Estimates, from a fitted model

# ML-estimated Debye temperature Θ_D [K]; ML-estimated bulk modulus [GPa]; ML-estimated heat conductivity [W/m·K]; ML-estimated modulus of elasticity [GPa]
ZrSb | 300 100 10 140
Cs4SnPd6Se9 | 135 20 0.73 22.5
Re0.41Mo0.59 | 366 310 21 325
Cr1.056Fe1.584GeTe2 | 232 52 2.2 72
triclinic Ti2(SO4)3 (P-1, triclinic) | 420 35 3.0 72
Ba2Ca2Ni(SeS)2 | 262 47 1.4 69
ZrBGe | 530 150 26 268
V0.4Nb0.6 (Im-3m) | 291 160 23 99